Approximate values: calculated results with some random noise added.

With exchange and correlation described by approximate HSE06 hybrid DFT, the Ec − ε(3-/-) for F on O's site next to a vacancy of Zr in ZrSiO4 (I41/amd) is 4.3 eV.
Turning to the hydrogen-lithium pair (H_i–Li_Be) in wurtzite beryllium oxide, the approximate HSE06 hybrid DFT binding energy of the complex (energy released on pairing) for neutral defects amounts to 6.2 eV.
For tetragonal MgF2(100) with a CdSb-type ZnAs(010) overlayer, approximate r2SCAN+rVV10 with HSE06 band edges gives the conduction-band offset (ZnAs minus MgF2) as -1.94 eV.
For the GB segregation energy E_seg per defect for a Σ11(113) copper boundary with its compressed lattice site occupied by S solute, the approximate r2SCAN (Ansatz, on a learned potential's structure, mesh ang: 32) value is about -0.3 eV.
Approximate HSE06 hybrid DFT | the lithium-carbon pair (Li_i–C_O) in beta-gallium oxide (C2/m, #12) | binding energy of the complex (energy released on pairing) for neutral defects | about 0.67 eV
Checked the approximate HSE06 hybrid DFT interfacial segregation energy relative to bulk AlN for Be substituting for Al or Ga at the AlN/GaN(0001) interface (2D concentration of 2.85×10¹⁴ atoms per cm²) and got -0.02 eV.
The value we adopt for the approximate HSE06 hybrid DFT metastable Ec − ε(-/0) of C on O's site next to F on O's site in HfZrO4 (Pc, an ordered alloy) is 3.5 eV.
The approximate HSE06 + SOC result for the valence-band offset (AlAs0.125P0.875 minus GaAs0.4375P0.5625) of the AlP0.875As0.125–GaP0.5625As0.4375 heterointerface on a (001) GaAs0.375P0.625 substrate is -0.75 eV.
If approximate r2SCAN meta-GGA is used for Na on Ca's site next to Na on Ca's site in CaF2 (Fm-3m), the resulting binding energy of the complex (energy released on pairing) for Na_Ca^0 + Na_Ca^0 -> (Na_Ca–Na_Ca)^0 is 0.22 eV.
Method: approximate HSE06 hybrid DFT; property: metastable Ec − ε(-/0); structure: Ga on Al's site next to interstitial H in θ-Al2O3 (C2/m); value: 3.6 eV.
Within the approximate r2SCAN+rVV10 approximation, the interface separation energy for the tetragonal Nb5Te4(110)/orthorhombic InS(010) interface (remark: this method failed a lab check: work of separation) takes the value 0.69 J m⁻².
Approximate HSE06 hybrid DFT ΔE_seg (bulk Si → interface) for Se_Si at the GaP/Si(001) heterointerface (2D concentration of 1.69×10¹⁴ atoms per cm²): -0.18 eV.
The approximate r2SCAN+rVV10 with HSE06 band edges result for the valence-band offset (MoSi2N4 minus SbI3) of a SbI3/MoSi2N4 heterobilayer (remark: this method failed a lab check: barrier for holes) is 0.1 eV.
